Within ML-r²SCAN+rVV10, a film of rhombohedral CrGeTe₃ (0001) on rhombohedral In₆WO₁₂ (123̄1̄) is found to have a dipole potential step across the interface of -0.46 eV.

a film of tetragonal TaTe₄ (100) on tetragonal Ba₂CaWO₆ (101), fit 3 was studied in ML-r²SCAN+rVV10, where its dipole potential step across the interface equals 1.58 eV.

a film of tetragonal TeO₂ (110) on tetragonal HfO₂ (001) was studied in ML-r²SCAN+rVV10, where its dipole potential step across the interface equals -1.21 eV.

a film of cubic Xe (111) on tetragonal TeO₂ (101) was studied in ML-r²SCAN+rVV10, where its dipole potential step across the interface equals -0.05 eV.